the (1 0 5) Ba3In9Bi2 surface in Immm, orthorhombic was studied in ML-RPBE, where its DFT (RPBE) adsorption energy for H* equals 0.16 eV. Ta6CrPd in I4/mmm, tetragonal was studied in ML-r2SCAN, where its ΔH_f equals -0.05 eV/atom.